Within ML-r2SCAN+rVV10, the BaMnV2O8(0001) surface [P-3] is found to have an ionization potential of 5.83 eV. Y5Al2 [P4/m] was studied in ML-DFT (r2SCAN), where its electron-phonon resistivity at 300 K equals 146 μΩ·cm. the 6H silicon carbide (10-10)/iron disilicide (201) (Cmce) interface was studied in ML-r2SCAN+rVV10 (remark: this method failed a lab check), where its work of separation equals 3.59 J/m². Within ML-r2SCAN+rVV10 with HSE06 band edges, 1L platinum disulfide supported on purple plague (111) (remark: this method failed a lab check) is found to have a φBn of 1.02 eV. Within ML-r2SCAN+rVV10, the PrPt2(100) (Fd-3m)/aluminum nitride (11-20) (P6_3mc) interface (remark: this method failed a lab check) is found to have a work of separation of 2.15 J/m². Within ML-DFT (r2SCAN), Er9Ta7C14 [Pm] is found to have an electron-phonon resistivity at 300 K of 73 μΩ·cm. Within an ML model of a dielectric-dependent hybrid with spin–orbit coupling, Ba0.5Pb0.5Zr0.5Ge0.5O3/BaSnO3 on K0.5Ag0.5Ta0.75Sb0.25O3(001) (remark: this method failed a lab check) is found to have a valence-band offset (Ba0.5Pb0.5Zr0.5Ge0.5O3 minus BaSnO3) of 1.18 eV. a titanium monosilicide (210) (Pnma) contact to potassium nitrate (11-20) (R3m) was studied in ML-r2SCAN+rVV10 with HSE06 band edges (remark: this method failed a lab check), where its φBn equals 0.91 eV. Within ML-DFT (r2SCAN), the K6Rh(023) surface [Cmcm] is found to have a work function of 2.18 eV. Within ML-DFT (r2SCAN), Cu2InBTe4 [I-4] (remark: without LO-TO splitting) is found to have a highest phonon wavenumber at q = 0 (without LO–TO splitting) of 487 cm⁻¹. Within ML-hybrid DFT (HSE06), Sr(OH)Br [C2/m] is found to have a predicted band gap Eg of 5.69 eV. The (10-11) surface of BiF3 [P-3c1] was studied in ML-DFT (r2SCAN), where its surface energy per unit area equals 0.48 J/m². Within ML-DFT-PBEsol, LiMgCuAl [F-43m] is found to have an E_form of -0.17 eV/atom. lithium ytterbium tetraphosphate (LiYbP4O12) [C2/c] was studied in ML-DFT (r2SCAN), where its high-frequency dielectric constant ε∞ (r2SCAN) equals 2.64. the Li12Al3Si4(211) surface [I-43d] was studied in ML-DFT (r2SCAN), where its surface energy per unit area equals 0.74 J/m². amorphous Ge70Al19In11 oxide was studied in ML-r2SCAN+rVV10 (remark: a learned potential made the glass), where its Young's modulus equals 68 GPa.